Approximate values from a learned model for known or invented materials (not simulated directly):

Compound & Symmetry & System & Method & E$_{surf}$ [J m-2] \\
\hline
PdZrGe & #62 & (201) face & ML-DFT-r2SCAN & 1.90 \\
Ba2InO4 & Fd-3m & (100) surface & ML-DFT-r2SCAN & 0.46 \\